Properties predicted by machine learning for real and hypothetical materials (not simulated directly).

## triclinic BaGeHfO5 (#2), N_O
ML-r2SCAN with HSE06 band edges results
remark: further charges may be stable
acceptor ionization energy (0/−1): 2.18 eV

## rhombohedral HPaSeTe (#160), N_Se
ML-DD-RSH-CAM results
remark: further charges may be stable
acceptor ionization energy (0/−1): 0.15 eV

## orthorhombic NbOF3 (niobium oxide trifluoride) (#63), W_Nb
ML-r2SCAN+rVV10 with HSE06 band edges results
remark: further charges may be stable
acceptor ionization energy (0/−1): 4.19 eV

## orthorhombic SSeSi (#65), As_Se
ML-r2SCAN+rVV10 with HSE06 band edges results
remark: further charges may be stable
acceptor ionization energy (0/−1): 1.75 eV

## orthorhombic As3In5S3 (#25), As_S
ML-DD-RSH-CAM results
remark: further charges may be stable
acceptor ionization energy (0/−1): 0.63 eV

## NaP (P212121), Si on P's site
ML-HSE06 results
remark: further charges may be stable
acceptor ionization energy (0/−1): 0.66 eV

## monoclinic BiO9Sb3 (#11), In_Sb
ML-HSE06 results
remark: further charges may be stable
acceptor ionization energy (0/−1): 0.62 eV

## SrZn2(AsO4)2 (P21/c), B on Sr's site
ML-r2SCAN with HSE06 band edges results
remark: further charges may be stable
acceptor ionization energy (0/−1): 3.34 eV